{"compound": "Ca₆LuCu₃Ag₄Pb", "space_group": "#123", "method": "ML-r2SCAN", "width of hyperbolic range [eV]": 0.00}
{"compound": "Mg₂AsPO₇", "space_group": "#8", "method": "ML-r2SCAN shifted to the HSE06 gap", "onset of direct absorption at 10 per μm [eV]": 7.5}
{"compound": "V₇Sn", "space_group": "#139", "method": "ML-r2SCAN", "wavelength (dip in reflectance) [nm]": 503}
{"compound": "Ti₁₂MnAl₃", "space_group": "#123", "method": "ML-r2SCAN", "longitudinal sound speed [km/s]": 6.5}